At the ML-r²SCAN+rVV10 level, tetragonal C₄H₁₀MgN₆OS₂ in I4̄ shows an electron DOS mass mde of 5 m₀.
At the ML-r²SCAN+U level, monoclinic RbVF₅ in C2/c shows an electron DOS mass mde of 20 m₀.
According to ML-r²SCAN+rVV10, orthorhombic Ba₃GeSe₄ in Pmn2₁ has an electron DOS mass mde of 1.1 m₀.
At the ML-r²SCAN level, trigonal Na₆LaY₄ScSe₁₂ in P3̄m1 shows an electron DOS mass mde of 1.4 m₀.
According to ML-r²SCAN+rVV10, Ga8Sn6H22C13O25 in P-3m1 has an electron DOS mass mde of 2.5 m₀.
According to ML-r²SCAN+rVV10, monoclinic MgGeSe₂ in C2/c has an electron DOS mass mde of 0.5 m₀.
According to ML-r²SCAN+rVV10, Ca2GeTe4 in Ama2 has an electron DOS mass mde of 0.3 m₀.
According to ML-r²SCAN, monoclinic Cs₂InMn(CN)₆ in P2₁/c has an electron DOS mass mde of 7 m₀.
According to ML-r²SCAN, monoclinic TiSnO₄ in Cm has an electron DOS mass mde of 1.9 m₀.
At the ML-r²SCAN+rVV10 level, orthorhombic BaSc₂SnSe₄ in I222 shows an electron DOS mass mde of 1.6 m₀.
According to ML-r²SCAN+rVV10, orthorhombic BaNaP in Cmcm has an electron DOS mass mde of 0.5 m₀.
According to ML-r²SCAN, Rb3GdSc2As2O9 in P-1 has an electron DOS mass mde of 2.5 m₀.
According to ML-r²SCAN+rVV10, C7H9Br4Hg2SO in P-1 has an electron DOS mass mde of 2.1 m₀.
According to ML-r²SCAN+rVV10, orthorhombic NaLiSnTe₂ in Pnma has an electron DOS mass mde of 1.0 m₀.
At the ML-r²SCAN level, monoclinic CeZrGe₃TeN₆ in Cc shows an electron DOS mass mde of 20 m₀.
At the ML-r²SCAN+rVV10 level, monoclinic Rb₂Hg₂PdBr₈ in C2/m shows an electron DOS mass mde of 4 m₀.
At the ML-r²SCAN level, rhombohedral Ba₂AuN in R3̄m shows an electron DOS mass mde of 0.7 m₀.
According to ML-r²SCAN+rVV10, monoclinic Li₂Fe₂PuSe₄ in C2/m has an electron DOS mass mde of 7 m₀.
According to ML-r²SCAN+rVV10, cubic ordered NaBr₀.₇₅Cl₀.₂₅ in Pm3̄m has an electron DOS mass mde of 0.3 m₀.
At the ML-r²SCAN+rVV10 level, Cs2RbGdBr6 in Fm-3m shows an electron DOS mass mde of 26 m₀.
According to ML-r²SCAN, tetragonal KH₄F₅ in I4₁/a has an electron DOS mass mde of 0.6 m₀.
According to ML-r²SCAN, rhombohedral PbSiC₂ in R3m has an electron DOS mass mde of 0.6 m₀.
At the ML-r²SCAN level, monoclinic CsHf₄O₇N in Cm shows an electron DOS mass mde of 3 m₀.
At the ML-r²SCAN level, orthorhombic Na₂YbWO₄(VO₄) in Ibca shows an electron DOS mass mde of 21 m₀.